| compound | space group | system | functional | remark | result |
|---|---|---|---|---|---|
| a-ZrO₂–SiO₂–HfO₂–TiO₂ (56 mol% ZrO₂, 28 mol% SiO₂, 8 mol% HfO₂, 8 mol% TiO₂) | - | - | ML-r²SCAN with HSE06's shift | a learned potential made the glass; this method failed a lab check | predicted Tauc gap 4.7 eV |
| Pt3TeSe3 | P4/mmm | - | ML-r2SCAN meta-GGA | - | predicted band gap 0.0 eV |
| Th₂Pd₆Be | P6̄m2 | (112̄0) slab | ML-r2SCAN meta-GGA | - | work function 4.0 eV |
| a-Si₀.₈₆Al₀.₀₈Y₀.₀₆O₁.₂N₀.₄₉ | - | - | an ML model of a learned potential | - | density 2.7 g/cm³ |